Rough figures, taken from calculations and perturbed at random

According to approximate DFT-HSE06, a nearest-neighbor $\mathrm{F_{i}}$–$\mathrm{F_{N}}$ pair in GaN (gallium nitride) (remark: F_i can rearrange into a lower defect) has a complex binding energy for $\mathrm{F_{N}}$[2+] + $\mathrm{F_{i}}$[-] -> ($\mathrm{F_{N}}$–$\mathrm{F_{i}}$)[+] (> 0 is attractive) of 2.98 eV. At the approximate DFT-HSE06 level, a nearest-neighbor $\mathrm{Y_{La}}$–$\mathrm{N_{O}}$ pair in hexagonal lanthanum oxide (No. 164) (remark: the host may rearrange around N_O–Y_La(+3); the host may rearrange around N_O(+3); N_O(+3) may not be converged) shows a complex binding energy for $\mathrm{N_{O}}$[3+] + $\mathrm{Y_{La}}$[0] -> ($\mathrm{N_{O}}$–$\mathrm{Y_{La}}$)[3+] (> 0 is attractive) of 0.46 eV. At the approximate DFT-HSE06 level, a nearest-neighbor $\mathrm{Y_{Al}}$–$\mathrm{Hf_{Al}}$ pair in α-alumina (remark: some electrons of Hf_Al–Y_Al(-3) may be the host's own; some electrons of Hf_Al(-2) may be the host's own) shows a complex binding energy for $\mathrm{Hf_{Al}}$[2-] + $\mathrm{Y_{Al}}$[0] + e⁻ -> ($\mathrm{Hf_{Al}}$–$\mathrm{Y_{Al}}$)[3-] (> 0 is attractive) of 1.4 eV. At the approximate DFT-HSE06 level, a nearest-neighbor $\mathrm{H_{i}}$–$\mathrm{Sr_{Hf}}$ pair in HfZrO$_4$ (HZO) (No. 7) (modeled as an ordered alloy) shows a complex binding energy for neutral defects (> 0 is attractive) of 4.74 eV. According to approximate DFT-HSE06, a nearest-neighbor $\mathrm{Cr_{i}}$–$\mathrm{Sn_{Si}}$ pair in Si (silicon) has a complex binding energy for $\mathrm{Sn_{Si}}$[0] + $\mathrm{Cr_{i}}$[+] -> ($\mathrm{Sn_{Si}}$–$\mathrm{Cr_{i}}$)[+] (> 0 is attractive) of 0.01 eV. According to approximate DFT-HSE06, a nearest-neighbor $\mathrm{Cd_{In}}$–$\mathrm{C_{P}}$ pair in InP (indium phosphide) (remark: C_P–Cd_In can rearrange into a lower defect) has a complex binding energy for $\mathrm{C_{P}}$[-] + $\mathrm{Cd_{In}}$[-] -> ($\mathrm{C_{P}}$–$\mathrm{Cd_{In}}$)[2-] (> 0 is attractive) of -0.97 eV. At the approximate DFT-HSE06 level, a nearest-neighbor $\mathrm{Si_{Ga}}$–$\mathrm{Si_{Ga}}$ pair in GaP (gallium phosphide) shows a complex binding energy for $\mathrm{Si_{Ga}}$[+] + $\mathrm{Si_{Ga}}$[+] + 2 e⁻ -> ($\mathrm{Si_{Ga}}$–$\mathrm{Si_{Ga}}$)[0] (> 0 is attractive) of 0.1 eV. At the approximate DFT-HSE06 level, a nearest-neighbor $\mathrm{Si_{Zr}}$–$\mathrm{Ca_{Zr}}$ pair in monoclinic zirconia (No. 14) (remark: some electrons of Ca_Zr–Si_Zr(-3) may be the host's own; some electrons of Si_Zr(-2) may be the host's own) shows a complex binding energy for Fermi energy at the conduction band edge (> 0 is attractive) of 0.13 eV. At the approximate DFT-HSE06 level, a nearest-neighbor $\mathrm{v_{Te}}$–$\mathrm{v_{Te}}$ pair in ZnTe (zinc telluride) (remark: v_Te–v_Te can rearrange into a lower defect; v_Te can rearrange into a lower defect) shows a complex binding energy for neutral defects (> 0 is attractive) of 0.45 eV. According to approximate DFT-HSE06, a nearest-neighbor $\mathrm{v_{O}}$–$\mathrm{Ga_{Sn}}$ pair in tetragonal tin monoxide has a complex binding energy for $\mathrm{Ga_{Sn}}$[-] + $\mathrm{v_{O}}$[0] -> ($\mathrm{Ga_{Sn}}$–$\mathrm{v_{O}}$)[-] (> 0 is attractive) of 0.44 eV. According to approximate DFT-HSE06, a nearest-neighbor $\mathrm{F_{O}}$–$\mathrm{Al_{Mg}}$ pair in MgO (magnesium oxide) has a complex binding energy for $\mathrm{Al_{Mg}}$[+] + $\mathrm{F_{O}}$[+] -> ($\mathrm{Al_{Mg}}$–$\mathrm{F_{O}}$)[2+] (> 0 is attractive) of -0.71 eV. According to approximate DFT-HSE06, a nearest-neighbor $\mathrm{v_{As}}$–$\mathrm{Te_{As}}$ pair in AlAs (aluminum arsenide) (remark: Te_As–v_As can rearrange into a lower defect) has a complex binding energy for Fermi energy at the valence band edge (> 0 is attractive) of -0.79 eV.